Compound, Symmetry, Case, Theory, Remark, Result
BaPd6In6, Immm, (110) surface, ML-RPBE, -, adsorption energy of OH by RPBE -0.4 eV
CoAl(110)/CeO2(110), -, -, ML-r2SCAN+rVV10 with HSE06 band edges, -, electron barrier 0.7 eV
Cu3 N4 Sn2 Te12, P4/nmm, -, ML-HSE06, -, predicted band gap 0.0 eV
B2 Ni3 O6, Cmmm, (021) surface, ML-r2SCAN+U+rVV10, -, ionization energy 6.1 eV
strontium magnesium arsenide (SrMg2As2), P-3m1, substitutional Ta on the Sr site, "an ML model of the study of a defect (r2SCAN+rVV10, against HSE06's band edges)", further charges may be stable, "defect's formation energy in mid-gap, under the growth that favours it 1.9 eV"
copper platinum fluoride (CuPtF6), Cm, -, ML-r2SCAN+U, -, hole mass 9 m_e
Cu1 In2 Pt9 Sb1 Te7, Pmm2, -, ML-r2SCAN+rVV10, -, shear modulus 33 GPa
orthorhombic CaSc2O4(001)/cubic HoNiSb(110) interface, -, -, ML-r2SCAN+rVV10, this method failed a lab check, work of separation 1.3 J/m²
Ca4Pd2Ru5 intermetallic, P2/m, -, ML-r2SCAN, -, bulk modulus 93 GPa
CdTe–Cd0.875Mg0.125Se0.1875Te0.8125 heterointerface on a (110) InSb substrate, -, -, ML-HSE06 + spin-orbit coupling, this method failed a lab check, electron barrier from the first layer into the second -0.1 eV
Si0.75Ge0.25/Si0.875Ge0.125 on Si0.5Ge0.5(001), -, -, ML-HSE06 + spin-orbit coupling, this method failed a lab check, hole barrier from the first layer into the second 0.1 eV
orthorhombic Ca2Sn(100)/cubic SrO(100) interface, -, -, ML-r2SCAN+rVV10, this method failed a lab check, work of separation 0.8 J/m²